ordered AgGa₀.₅Al₀.₅O₂ (#164), point defect Si_Al / ML-r2SCAN with HSE06 band edges (remark: further charges may be stable) / donor level (1+/0) above Ev 2.39 eV
ordered Ba₀.₅Ca₀.₅Al₂O₄ (#44), point defect La_Ca / ML-r2SCAN with HSE06 band edges (remark: further charges may be stable) / donor level (1+/0) above Ev 5.77 eV
SnGe2O6 (Pbcn), O vacancy / ML-HSE06 (remark: further charges may be stable) / donor level (1+/0) above Ev 2.87 eV
CoAsS (#14), point defect V_S / ML-r2SCAN with HSE06 band edges (remark: further charges may be stable) / donor level (1+/0) above Ev 0.42 eV
SbO₅N (#19), point defect N_Sb / ML-r2SCAN with HSE06 band edges (remark: further charges may be stable) / donor level (1+/0) above Ev 1.27 eV
PdBa₂H₂S₁₀O₃₄ (#2), point defect Oᵢ / ML-r2SCAN with HSE06 band edges (remark: further charges may be stable) / donor level (1+/0) above Ev 0.98 eV
KClO₃ (#11), point defect Oᵢ / ML-HSE06 (remark: further charges may be stable) / donor level (1+/0) above Ev 1.21 eV
RuP2 (Pnnm), O on P's site / ML-HSE06 (remark: further charges may be stable) / donor level (1+/0) above Ev 0.67 eV
In2Ga4Te3S6 (P-1), interstitial Ga / ML-r2SCAN with HSE06 band edges (remark: further charges may be stable) / donor level (1+/0) above Ev 2.06 eV
Hf₂Y₂O₅Se₂ (#139), vanadium-for-Hf substitution / ML-HSE06 (remark: further charges may be stable) / donor level (1+/0) above Ev 0.01 eV
Sc₂Te₂Se (#166), point defect Se_Sc / ML-DD-RSH-CAM (remark: further charges may be stable) / donor level (1+/0) above Ev 0.20 eV
MoCaO₄ (#88), point defect Sb_Mo / ML-DD-RSH-CAM (remark: further charges may be stable) / donor level (1+/0) above Ev 2.24 eV
ordered CaMgVBr₀.₅Cl₀.₅O₄ (#2), point defect Vac_Cl / ML-DD-RSH-CAM (remark: further charges may be stable) / donor level (1+/0) above Ev 3.72 eV
Th2Ta2O9 (Pbcn), interstitial O / ML-HSE06 (remark: further charges may be stable) / donor level (1+/0) above Ev 1.04 eV
SrS₂C₂N₂ (#15), point defect V_N / ML-DD-RSH-CAM (remark: further charges may be stable) / donor level (1+/0) above Ev 3.00 eV
Zn₂Na₂Si₂O₇ (#40), point defect V_O / ML-HSE06 (remark: further charges may be stable) / donor level (1+/0) above Ev 2.43 eV
RbI₃ (#62), point defect Te_I / ML-r2SCAN+rVV10 with HSE06 band edges (remark: further charges may be stable) / donor level (1+/0) above Ev 0.90 eV
CuGeAsTe (Pca21), Rh on Cu's site / ML-r2SCAN+rVV10 with HSE06 band edges (remark: further charges may be stable) / donor level (1+/0) above Ev 0.20 eV
C9H12BNO4 (P21), interstitial O / ML-r2SCAN with HSE06 band edges (remark: further charges may be stable) / donor level (1+/0) above Ev 0.65 eV
Zn₃Se₂S (#9), point defect Sc_Zn / ML-HSE06 (remark: further charges may be stable) / donor level (1+/0) above Ev 2.55 eV
AlNa₄Si₇ON₁₁ (#144), point defect Naᵢ / ML-r2SCAN with HSE06 band edges (remark: further charges may be stable) / donor level (1+/0) above Ev 4.81 eV
PrNaO₂ (#14), point defect Naᵢ / ML-HSE06 (remark: further charges may be stable; 4f levels left out) / donor level (1+/0) above Ev 4.59 eV
m-VLaO₄, point defect I_O / ML-r2SCAN with HSE06 band edges (remark: further charges may be stable) / donor level (1+/0) above Ev 3.46 eV
Mg₈Si₄Te₇Se₁₀ (#5), point defect Se_Mg / ML-DD-RSH-CAM (remark: further charges may be stable) / donor level (1+/0) above Ev 0.68 eV
CrMoO6 (Amm2), Cl on O's site / ML-DD-RSH-CAM (remark: further charges may be stable) / donor level (1+/0) above Ev 1.97 eV
CdIn2GeAs4 (I-42m), O on As's site / ML-HSE06 (remark: further charges may be stable) / donor level (1+/0) above Ev 0.46 eV
stannite SnCdAg₂Se₄, point defect Ga_Cd / ML-r2SCAN with HSE06 band edges (remark: further charges may be stable) / donor level (1+/0) above Ev 0.65 eV
GaCaSr₂N₃ (#123), point defect Li_Ca / ML-HSE06 (remark: further charges may be stable) / donor level (1+/0) above Ev 0.10 eV
NbVO4F2 (P3221), F vacancy / ML-HSE06 (remark: further charges may be stable) / donor level (1+/0) above Ev 3.05 eV
Zr₇CN₈ (#2), point defect Nᵢ / ML-r2SCAN with HSE06 band edges (remark: further charges may be stable) / donor level (1+/0) above Ev 0.73 eV
MgHg2Se3 (Imm2), H on Se's site / ML-HSE06 (remark: further charges may be stable) / donor level (1+/0) above Ev 0.94 eV
NaRbSe (#129), point defect Ba_Rb / ML-r2SCAN+rVV10 with HSE06 band edges (remark: further charges may be stable) / donor level (1+/0) above Ev 2.96 eV